Estimated by a model fitted to DFT

estimated HSE06 gives the Sn(Hf)–N(i) pair in monoclinic HfO2 (remark: shallow levels aren't counted) a transition level above valence band (-1/-3) of 3.67 eV.
estimated HSE06 gives the Mn(Zr)–O(i) pair in m-ZrO2 (remark: shallow levels aren't counted) a transition level above valence band (+1/0) of 1.15 eV.
ML-HSE06 predicts that the Zn(C)–V(Si) pair in 4H-SiC (space group P63mc) (remark: shallow levels aren't counted) has a transition level above valence band (0/-1) of 1.66 eV.